Output of a DFT surrogate for real and hypothetical materials

Task: estimate the ML-r2SCAN+rVV10 result for a (101)-oriented surface of HoYS3 (space group Pnma, orthorhombic) (remark: 4f levels left out).
Answer: VBM depth below vacuum 6.07 eV

Task: estimate the ML-r2SCAN result for a (101)-oriented surface of SrCaS2 (space group Pmmn, orthorhombic).
Answer: VBM depth below vacuum 4.83 eV

Task: estimate the ML-r2SCAN result for a (100)-oriented surface of Ba3GaAs3 (space group Pnma, orthorhombic).
Answer: VBM depth below vacuum 2.75 eV

Q: What does ML-r2SCAN+rVV10 give for a (001)-oriented surface of Sr2LaInSe4 (space group P2/m, monoclinic)?
A: The VBM depth below vacuum is 3.91 eV.

Q: What does ML-r2SCAN give for a (11-1)-oriented surface of La2HPO2 (space group Cm, monoclinic)?
A: The VBM depth below vacuum is 3.82 eV.

Task: estimate the ML-r2SCAN result for a (001)-oriented surface of copper tantalum telluride (space group P-42m, tetragonal).
Answer: VBM depth below vacuum 4.62 eV

Q: What does ML-r2SCAN give for a (100)-oriented surface of GeNbO3F (space group P21/c, monoclinic)?
A: The VBM depth below vacuum is 7.06 eV.

Q: What does ML-r2SCAN give for a (010)-oriented surface of GaAlO2 (space group Pna21, orthorhombic)?
A: The VBM depth below vacuum is 5.40 eV.

Task: estimate the ML-r2SCAN result for a (01-1)-oriented surface of Na7GaNb2O10 (space group P-1, triclinic).
Answer: VBM depth below vacuum 4.47 eV

Task: estimate the ML-r2SCAN+U result for the (001) surface of Mn5CrO8 (space group Fddd).
Answer: VBM depth below vacuum 4.87 eV

Task: estimate the ML-r2SCAN result for the (0001) surface of Sc2Zr5O13 (space group R3).
Answer: VBM depth below vacuum 7.02 eV

Q: What does ML-r2SCAN+rVV10 give for a (10-1)-oriented surface of TlCdVCl6 (space group P21, monoclinic)?
A: The VBM depth below vacuum is 6.65 eV.

Q: What does ML-r2SCAN+rVV10 give for the (20-1) surface of Sc2SnO5 (space group Cc)?
A: The VBM depth below vacuum is 6.69 eV.

Q: What does ML-r2SCAN give for a (101)-oriented surface of cadmium(II) selenide (space group P42/mnm, tetragonal)?
A: The VBM depth below vacuum is 6.03 eV.

Task: estimate the ML-r2SCAN result for a (110)-oriented surface of BeHgS2 (space group I-42d, tetragonal).
Answer: VBM depth below vacuum 6.29 eV

Task: estimate the ML-r2SCAN+rVV10 result for the (101) surface of KAtCl4 (space group I4/mcm).
Answer: VBM depth below vacuum 6.79 eV

Task: estimate the ML-r2SCAN result for a (001)-oriented surface of K2LiSb (space group Cmcm, orthorhombic).
Answer: VBM depth below vacuum 2.37 eV

Task: estimate the ML-r2SCAN+rVV10 result for a (001)-oriented surface of In2SeS (space group P2/m, monoclinic).
Answer: VBM depth below vacuum 5.84 eV

Task: estimate the ML-r2SCAN result for a (110)-oriented surface of aluminum monophosphide (space group F-43m, cubic).
Answer: VBM depth below vacuum 5.95 eV

Q: What does ML-r2SCAN+rVV10 give for a (101)-oriented surface of Li4HfS4 (space group Pnma, orthorhombic)?
A: The VBM depth below vacuum is 5.69 eV.

Task: estimate the ML-r2SCAN result for a (112)-oriented surface of NaSr4GeSe4 (space group P-4, tetragonal).
Answer: VBM depth below vacuum 3.46 eV

Task: estimate the ML-r2SCAN result for a (100)-oriented surface of Rb4ZnSeS2 (space group P21, monoclinic).
Answer: VBM depth below vacuum 2.87 eV

Q: What does ML-r2SCAN give for the (21-30) surface of SrTiSi4N7 (space group P63mc)?
A: The VBM depth below vacuum is 4.14 eV.

Q: What does ML-r2SCAN give for the (100) surface of KNbSi2O7 (space group P4bm)?
A: The VBM depth below vacuum is 5.76 eV.